compound  symmetry  theory  efficiency of an ideal solar cell 0.5 μm thick by direct absorption [%]
Ti₂BeO₅  C2/c  ML-r²SCAN shifted to the HSE06 gap  0.1
MoNa₂OCl₅  Pnma  ML-r²SCAN+U+rVV10 shifted to the HSE06 gap  2.3